Surrogate-model predictions

C-type Y2O3, manganese at an yttrium site paired with a Mo_Y substitution; ML-estimated HSE06 (remark: shallow levels aren't counted); 0/-1 level, VBM-referenced 4.2 eV